Surrogate-model predictions

1. P4/nmm ZrS(001) on Fm-3m Pb(100): estimated r2SCAN+rVV10 work of interfacial separation 0.7 J/m^2
2. Fm-3m HfO2 (111)/R-3m BaGeF6 (11-20): estimated r2SCAN+rVV10 work of interfacial separation 0.7 J/m^2